# Predictions of a model fitted to DFT for possibly hypothetical materials (not calculations)

[ML-r2SCAN+rVV10] CdYO₂Cl (P2₁/m) (remark: without LO-TO splitting): highest phonon wavenumber at q = 0 (without LO–TO splitting) = 591 cm^-1